## monoclinic Sn4Pt3V in P2/m
ML-r2SCAN results
Drude plasma energy (maximum over directions): 4.82 eV

## Ga3Si3Bi in P-1
ML-r2SCAN results
Drude plasma energy (maximum over directions): 3.55 eV

## orthorhombic Al9Ir3Sr2 in Cmcm
ML-r2SCAN results
Drude plasma energy (maximum over directions): 3.78 eV

## hexagonal La2Pt2GeAl in P-6m2
ML-r2SCAN results
Drude plasma energy (maximum over directions): 4.12 eV